| compound | symmetry | method | spin-orbit-induced spin splitting in the valence band [meV] |
|---|---|---|---|
| AgZn2GaTe4 | I-42m | ML-r2SCAN + spin-orbit coupling | 0.31 |